Machine-learning estimates, not calculations

| Crystal | Functional | Remark | Work of separation [J/m²] |
|---|---|---|---|
| RbErS2(0001) [R-3m] on top of Sr2NI(11-20) [R-3m] | ML-estimated r2SCAN+rVV10 | - | 0.3 |
| FeCo(110) [Pm-3m] on top of YCuS2(101) [Pnma] | ML-estimated r2SCAN+rVV10 | this method failed a lab check: work of separation | 1.8 |
| Cmcm CaTi2O4(010) on P63mc AlN(10-10) | ML-estimated r2SCAN+rVV10 | this method failed a lab check: work of separation | 2.4 |
| Fm-3m PaN(100) on Fm-3m TiC(100) | ML-estimated r2SCAN+rVV10 | - | 2.5 |
| R-3m Pt2Te3(0001) on Fm-3m LiF(100) | ML-estimated r2SCAN+rVV10 | this method failed a lab check: work of separation | 0.2 |
| BaAg2(112) [Imma] on top of Ti3Al(10-10) [P63/mmc] | ML-estimated r2SCAN+rVV10 | - | 2 |
| I41/amd MoB(001) on Fm-3m Pt(110) | ML-estimated r2SCAN+rVV10 | - | 4.7 |
| Ti2C(100) [Fd-3m] on top of ScPtSb(100) [F-43m] | ML-estimated r2SCAN+rVV10 | this method failed a lab check: work of separation | 2.6 |
| HgCdTe2(100) [P-4m2] [zincblende (110)] on top of K2S(110) [Fm-3m] | ML-estimated r2SCAN+rVV10 | - | 0.4 |
| BaSnO3(100) [Pm-3m] on top of AuBr(001) [P42/ncm] | ML-estimated r2SCAN+rVV10 | - | 0.4 |
| P63/mmc Ru(10-10) on C2/m CuAl(11-2) | ML-estimated r2SCAN+rVV10 | - | 4.2 |
| CdF2(111) covered by Be(0001) | ML-estimated r2SCAN+rVV10 | this method failed a lab check: a work of adhesion's change between two substrates | 0.8 |
| NiSi2(111) [Fm-3m] on top of SrCu2O2(100) [I41/amd] | ML-estimated r2SCAN+rVV10 | this method failed a lab check: work of separation | 1.6 |
| In(101) on In2O3(11−20) (corundum structure) | ML-estimated r2SCAN+rVV10 | this method failed a lab check: a work of adhesion's change between two substrates | 1 |
| Sn(101) [I41/amd] on top of Ta2N(11-2-1) [P-31m] | ML-estimated r2SCAN+rVV10 | - | 2.4 |
| TiSi-terminated Ti5Si3(10−11) covered by Zr(0001) | ML-estimated r2SCAN+rVV10 | this method has passed no lab check, and failed one on pairs that react | 3.5 |